Estimated by a model fitted to DFT

ML-estimated r2SCAN+rVV10 predicts that I4/mmm MoSi2(101) on P63/mmc CrSb(10-10) has a work of separation of 2.01 J/m².
ML-estimated r2SCAN+rVV10 gives BaAl₂Te₄ (100) covered by TaB (111) (remark: this method failed a lab check: work of separation) a work of separation of 0.93 J/m².
ML-estimated r2SCAN+rVV10 predicts that Th₂N₂Te (103) covered by tetragonal BaTiO₃ (210) has a work of separation of 2.04 J/m².
ML-estimated r2SCAN+rVV10 gives Sb₂S₃ (100) covered by Si (110) a work of separation of 1.44 J/m².
ML-estimated r2SCAN+rVV10 predicts that Zr (0001) on an ε-TaN-type TaN (10−11) substrate (remark: this method has passed no lab check, and failed one on pairs that react) has a work of separation of 4.38 J/m².
ML-estimated r2SCAN+rVV10 predicts that ScB₂ (11-20) covered by Ir (111) has a work of separation of 5.13 J/m².
ML-estimated r2SCAN+rVV10 gives tetragonal GeO₂ (110) covered by WC (10-11) (remark: this method failed a lab check: work of separation) a work of separation of 2.11 J/m².
ML-estimated r2SCAN+rVV10 gives rhombohedral GeTe (11-20) covered by MgMoN₂ (10-10) a work of separation of 1.28 J/m².